Machine-learning estimates, not calculations

orthorhombic Ru5Si3(010) on an orthorhombic SiSe2(110) substrate was studied in ML-predicted r2SCAN+rVV10 (remark: this method failed a lab check: work of separation), where its work of separation per unit area equals 1.2 J/m².
Within ML-predicted r2SCAN+rVV10, B2 LiTl(100) on a cubic Li2S(111) substrate (remark: this method failed a lab check: work of separation) is found to have a work of separation per unit area of 0.7 J/m².
Within ML-predicted r2SCAN+rVV10, cubic Pd3Sn(110) on a tetragonal BiOBr(001) substrate (remark: this method failed a lab check: work of separation) is found to have a work of separation per unit area of 0.8 J/m².
Within ML-predicted r2SCAN+rVV10, rhombohedral RbSmO2(10-14) on an orthorhombic Sc2S3(001) substrate is found to have a work of separation per unit area of 0.9 J/m².
I41/amd Mo2N(001) on P42/mnm CrO2(110) was studied in ML-predicted r2SCAN+rVV10, where its work of separation per unit area equals 2.5 J/m².
orthorhombic CaAg(010) on a rhombohedral Sr2NBr(10-11) substrate was studied in ML-predicted r2SCAN+rVV10 (remark: this method failed a lab check: work of separation), where its work of separation per unit area equals 0.4 J/m².
Within ML-predicted r2SCAN+rVV10, hexagonal Cr2AlC(0001) on a face-centered cubic Pb(100) substrate is found to have a work of separation per unit area of 2.7 J/m².
orthorhombic ScSi(111) on an orthorhombic perovskite GdGaO3(100) substrate was studied in ML-predicted r2SCAN+rVV10 (remark: this method failed a lab check: work of separation), where its work of separation per unit area equals 1.5 J/m².
cubic ZrB12(100) on a cubic Nb3Al2C(100) substrate was studied in ML-predicted r2SCAN+rVV10, where its work of separation per unit area equals 4.6 J/m².
Within ML-predicted r2SCAN+rVV10, rhombohedral Bi2Se3(0001) on a trigonal MgO2H2(0001) substrate is found to have a work of separation per unit area of 0.2 J/m².
orthorhombic ScSi(010) on an orthorhombic ZnCl2(010) substrate was studied in ML-predicted r2SCAN+rVV10 (remark: this method failed a lab check: work of separation), where its work of separation per unit area equals 1.2 J/m².
hexagonal LaCu2(0001) on a hexagonal Dy(10-11) substrate was studied in ML-predicted r2SCAN+rVV10, where its work of separation per unit area equals 2.6 J/m².